Properties predicted by machine learning for materials that may not exist.

molybdenum oxide Mo₁₃O₂₀ (I23)
functional: ML-r2SCAN and HSE06
static ε_r: 13.5

LuYB₂O₆ (C2/m)
functional: ML-r2SCAN
static ε_r: 10.9

Na₂Li₂CeYBi₂S₈ (P2/m)
functional: ML-r2SCAN+D4
static ε_r: 28.0

cesium rubidium strontium arsenide CsRb₂Sr₃As₃ (R3)
functional: ML-r2SCAN
static ε_r: 12.7

AuGa2AsS2 (I-4m2)
functional: ML-r2SCAN
static ε_r: 13.7

lithium yttrium chloride LiYCl₄ (P2/c)
functional: ML-r2SCAN and r2SCAN+rVV10
static ε_r: 7.3

Hf₂N₂O (Immm)
functional: ML-r2SCAN
static ε_r: 22.6

Te₂Ru₂W₂O₁₃ (P4/mnc)
functional: ML-r2SCAN+U, with HSE06's ε∞
static ε_r: 23.2